According to ML-r2SCAN with HSE06 band edges, Ti3Pt5/β-Ga2O3(-201) (remark: this method failed a lab check) has an electron barrier of 0.0 eV.

At the ML-r2SCAN+D3 level, amorphous Ga5Ge6Sb3Se86 (remark: a learned potential made the glass) shows a formation energy of 0.0 eV/atom.

At the ML-HSE06+SOC level, GaAs0.9375P0.0625/GaAs0.875P0.125 on Si0.6875Ge0.3125(001) (remark: this method failed a lab check) shows an electron barrier from the first layer into the second of 0.0 eV.

At the ML-r2SCAN level, amorphous SiS (atomic ratio Si:S = 49:51) (remark: a learned potential made the glass) shows a static dielectric constant of 6.8.

At the ML-r2SCAN level, a neutral Al vacancy defect (Vac(Al)) in Sc2Al4O9 (space group Pbam) (μ_Al at the Al-rich limit) shows a defect formation energy of 12.5 eV.

According to ML-r2SCAN+U+rVV10, AlNF2 (space group C2/m) has an energy of formation of -2.7 eV per atom.

At the ML-r2SCAN+rVV10 with HSE06 band edges level, orthorhombic InPO4(011) on top of rhombohedral MgAl2Se4(0001) shows a valence offset (film less substrate) of -3.3 eV.

At the ML-r2SCAN level, Cu7Si5Ni6Ge3 (space group P2) shows a plasma frequency of 4.1 eV.

At the ML model of a dielectric-dependent hybrid+SOC level, the La0.5Bi0.5Ga0.5In0.5O3/NaSbO3 heterojunction, coherently strained to (001)-oriented GdScO3 (remark: this method failed a lab check) shows an electron barrier from the first layer into the second of -2.3 eV.

At the ML-r2SCAN level, amorphous SiO2/HfO2 with an oxide layer of 75% Rb and 25% Ac (remark: a learned potential made the glass; this method failed a lab check; the HfO2 is largely crystalline) shows a threshold shift of -1.82 V.

At the ML-HSE06+SOC level, the CdSe0.5625S0.4375/GaAs heterojunction, coherently strained to (001)-oriented Al0.5625Ga0.4375As (remark: this method failed a lab check) shows an electron barrier from the first layer into the second of 0.6 eV.

At the ML-DD-RSH-CAM level, Si-site Al (Al(Si)) in Ca4SiN4 (space group P2_1/c) (remark: further charges may be stable) shows a transition level above valence band (+1/0) of 0.6 eV.

According to ML-r2SCAN, CaGd2O6 (space group P-31m) has a static permittivity of 14.

According to ML-r2SCAN, the (010) surface of HfPd4PtAu4 (space group Cmmm) has a surface energy of 0.9 J/m².

At the ML-r2SCAN+rVV10 level, a film of hexagonal TiB2(10-12) on trigonal Ta2C(01-11) (remark: this method failed a lab check) shows a work of separation of 4.6 J/m².

At the ML-r2SCAN+rVV10 with HSE06 band edges level, cubic PbTiO3(100) on top of cubic BaSnO3(110) shows a valence offset (film less substrate) of 1.1 eV.

According to ML-r2SCAN, the (01-18) surface of LiCo2Sn2 (space group R3m) has an adsorption energy of CO by r2SCAN of -2.3 eV.

According to ML-r2SCAN, CrAu3Si2 (space group C2/m) has an energy of formation of 0.0 eV per atom.

At the ML-r2SCAN+rVV10 level, double-layer InOCl (remark: this method failed a lab check) shows a work of separation of 0.21 J/m².

According to ML-r2SCAN+rVV10, Pm-3m BaNbO3(100) on P-3m1 Ta2C(01-11) (remark: this method failed a lab check) has a work of separation of 2.7 J/m².

At the ML-r2SCAN+rVV10 level, K6CdBr8 (space group Fm-3m) shows an energy of formation of -1.8 eV per atom.

According to ML-r2SCAN, LaBiTe3 (space group P2_12_12_1) has a bulk modulus of 35 GPa.

At the ML model of a dielectric-dependent hybrid+SOC level, NaSbO3/Ba0.5Sr0.5HfO3 on AgNbO3(001) (remark: this method failed a lab check) shows an electron barrier from the first layer into the second of 3.2 eV.

At the ML-PBEsol level, CaSiNi2Ge2 (space group P6_3) shows a bulk modulus of 106 GPa.